# Values estimated by a neural network for materials that may not exist (not first-principles results)

Task: estimate the ML-r2SCAN result for monoclinic Bi2CaCuF14Sr2 [C2/c, #15].
Answer: spacing of the two lowest conduction bands in the spin channel of the CBM 0.00 eV

Q: What does ML-r²SCAN shifted to the HSE06 gap give for monoclinic Al6O14Sr5 [P21/c, #14]?
A: The predicted E_onset − E_g is 0.390 eV.

Q: What does ML-r²SCAN+U give for trigonal B3LaMgO7 [P-3m1, #164]?
A: The stiffness coefficient c33 is 274 GPa.

Task: estimate the ML-r2SCAN result for Mg2RhAl [P63/mmc].
Answer: maximum plasma frequency 6.01 eV